SnO monolayer/TaN(110) by ML-r2SCAN+rVV10 with HSE06 band edges (remark: this method failed a lab check) → barrier height ΦBn 1.80 eV
junction between Pb0.5Ca0.5ZrO3 and AgNbO3, (001) orientation, at the in-plane lattice constant of LaAlO3 by an ML model of a dielectric-dependent hybrid with spin–orbit coupling (remark: this method failed a lab check) → CBO (second layer − the first layer) -2.40 eV
Zr2Pd on GaAs(110) by ML-r2SCAN with HSE06 band edges (remark: this method failed a lab check) → barrier height ΦBn 0.47 eV
Ir3Si(101) [I4/mcm] on top of ZrO2(110) [Fm-3m] by ML-r2SCAN+rVV10 with HSE06 band edges (remark: this method failed a lab check) → barrier height ΦBn 1.91 eV